Crystal & Symmetry & Functional & Drude plasma frequency [eV] \\
\hline
Ag2Mg6Sn6Sr & Pm & ML-r2SCAN meta-GGA & 3.6 \\